{"compound": "BaYLiSe3", "space_group": "Cmcm", "method": "ML-r2SCAN+rVV10 and r2SCAN", "polaron binding energy Ep (holes) [meV]": 54}
{"compound": "Ca2Y2O5", "space_group": "I4/mmm", "method": "ML-DFT-r2SCAN", "cohesive energy Ec including the spin-orbit interaction [eV atom⁻¹]": 6.35}
{"compound": "La3BeAlSe7", "space_group": "P6_3", "method": "ML-r2SCAN+rVV10", "phonon free energy at 50 K [meV atom⁻¹]": 29.4}
{"compound": "AgPd(SO4)2(001)", "space_group": "C2/m", "method": "ML-DFT-r2SCAN", "average surface stress (fxx + fyy)/2 (positive in tension) [N/m]": -0.18}